{"compound": "P6/mmm HfB2(0001) on F-43m YPtSb(110)", "method": "ML-r²SCAN+rVV10", "interface dipole [eV]": 1.50}
{"compound": "rhombohedral CdCl2(0001)/orthorhombic GdAlO3(110) stack", "method": "ML-r²SCAN+rVV10", "interface dipole [eV]": -0.18}